Machine-learning estimates, not calculations

## 2H-AlN, Fe at an Al site beside substitutional Be on the Al sublattice
ML-HSE06 results
remark: shallow levels aren't counted
thermodynamic charge transition level (+1/0) from the valence band: 0.27 eV

## baddeleyite-type HfO2, Cd on Hf's site next to Ta on Hf's site
ML-estimated HSE06 results
remark: shallow levels aren't counted
transition level above valence band (+1/0): 0.87 eV